Values estimated by a neural network (not simulated directly)

ML-r2SCAN+rVV10 with HSE06 band edges gives the 1L-MoSSe (Se side down)/Rh (111) interface (remark: this method failed a lab check) a φ_Bn of 1.05 eV. ML-r2SCAN+rVV10 with HSE06 band edges gives the 1L-SnS₂/AuAl₂ (111) interface (remark: this method failed a lab check) a φ_Bn of 0.35 eV. ML-r2SCAN+rVV10 with HSE06 band edges gives the 1L-ZrS₃/Pb (111) interface (remark: this method failed a lab check) a φ_Bn of 0.06 eV. ML-r2SCAN+rVV10 with HSE06 band edges gives the 1L-α-In₂Se₃ (octahedral In down)/NiSi₂ (111) interface (remark: this method failed a lab check) a φ_Bn of -0.44 eV. ML-r2SCAN+rVV10 with HSE06 band edges gives the 1L-MoS₂/Re (0001) interface (remark: this method failed a lab check) a φ_Bn of 0.60 eV. ML-r2SCAN+rVV10 with HSE06 band edges gives the 1L-WSi₂N₄/Os (10-10) interface (remark: this method failed a lab check) a φ_Bn of 1.12 eV. ML-r2SCAN+rVV10 with HSE06 band edges gives the 1L-h-BN/TiSe₂ interface (remark: this method failed a lab check) a φ_Bn of 3.99 eV. ML-r2SCAN+rVV10 with HSE06 band edges gives the 1L-MoS₂/Td-WTe₂ interface (remark: this method failed a lab check) a φ_Bn of 0.52 eV.